Surrogate-model predictions for possibly hypothetical materials.

Compound & Space group & Functional & Photon energy hν at the 10 per micron onset of direct absorption [eV] \\
\hline
triclinic Zn$_4$In$_3$SiTe$_4$AsP$_2$ & P$\bar{1}$, No. 2 & ML-r²SCAN+rVV10 shifted to the HSE06 gap & 2.21 \\
tetragonal Ca$_2$Al$_2$O$_5$ (dicalcium aluminate) & P4/mmm, No. 123 & ML-r²SCAN+U shifted to the HSE06 gap & 6.48 \\
triclinic CaHfTi$_2$O$_7$ & P$\bar{1}$, No. 2 & ML-r²SCAN shifted to the HSE06 gap & 4.86 \\
triclinic B$_4$O$_6$AuClAs$_2$ & P$\bar{1}$, No. 2 & ML-r²SCAN+rVV10 shifted to the HSE06 gap & 4.38 \\